Crystal, Space group, Theory, Elastic stiffness constant C11 [GPa]
ZrCu4Ga, F-43m, ML-DFT (r2SCAN), 176
Y8CoGa3, P63mc, ML-DFT (r2SCAN), 96